# Predictions of a model fitted to DFT for real and hypothetical materials (not first-principles results)

Q: What does ML-r²SCAN give for tetragonal ZrUSb (space group P4/nmm)?
A: The absorptance averaged over the solar spectrum in the opaque limit is 48.7 %.

Task: estimate the ML-r²SCAN result for Mg2Ag2Zn (space group P4/mbm).
Answer: absorptance averaged over the solar spectrum in the opaque limit 16.0 %

Q: What does ML-r²SCAN give for orthorhombic Ti2CaTe5 (space group Cmcm)?
A: The absorptance averaged over the solar spectrum in the opaque limit is 59.7 %.

Task: estimate the ML-r²SCAN result for monoclinic Al2Zn4Ca3 (space group C2/m).
Answer: absorptance averaged over the solar spectrum in the opaque limit 33.5 %

Q: What does ML-r²SCAN give for orthorhombic Sn3PtSr3Ge2 (space group Immm)?
A: The absorptance averaged over the solar spectrum in the opaque limit is 47.0 %.

Q: What does ML-r²SCAN give for trigonal AgIn4Y (space group P-3m1)?
A: The absorptance averaged over the solar spectrum in the opaque limit is 27.1 %.

Q: What does ML-r²SCAN+rVV10 give for HgTl2O (space group R3m)?
A: The absorptance averaged over the solar spectrum in the opaque limit is 59.3 %.

Q: What does ML-r²SCAN give for cubic MgYGe4 (space group F-43m)?
A: The absorptance averaged over the solar spectrum in the opaque limit is 34.4 %.

Q: What does ML-r²SCAN give for cubic AuCu12Zn2Al (space group Fm-3m)?
A: The absorptance averaged over the solar spectrum in the opaque limit is 18.5 %.

Task: estimate the ML-r²SCAN result for tetragonal BiHf12As3P2 (space group I4mm).
Answer: absorptance averaged over the solar spectrum in the opaque limit 45.6 %

Q: What does ML-r²SCAN give for hexagonal GaTi2O (space group P6_3/mmc)?
A: The absorptance averaged over the solar spectrum in the opaque limit is 43.5 %.

Task: estimate the ML-r²SCAN result for trigonal Pd2Sn2Ni8TiTaMg2 (space group P3m1).
Answer: absorptance averaged over the solar spectrum in the opaque limit 42.6 %

Task: estimate the ML-r²SCAN result for tetragonal Fe4AuV3Sr2 (space group P-4m2).
Answer: absorptance averaged over the solar spectrum in the opaque limit 44.3 %

Task: estimate the ML-r²SCAN result for tetragonal ThInAu5 (space group P4/mmm).
Answer: absorptance averaged over the solar spectrum in the opaque limit 31.2 %

Task: estimate the ML-r²SCAN+rVV10 result for tetragonal Y5PS4 (space group I4/mmm).
Answer: absorptance averaged over the solar spectrum in the opaque limit 30.8 %

Q: What does ML-r²SCAN give for Zr9Mn4Pd3 (space group P63/mmc)?
A: The absorptance averaged over the solar spectrum in the opaque limit is 39.0 %.